Ra$_{2}$Ta$_{2}$O$_{7}$ (space group Imma, #74) by ML-r²SCAN -> clamped-ion permittivity ε$_{∞}$ computed with the r2SCAN functional 4.56
BaPt4In (space group P-6m2), (10-10) surface by ML-r²SCAN -> γ$_{surf}$ 1.20 J/m²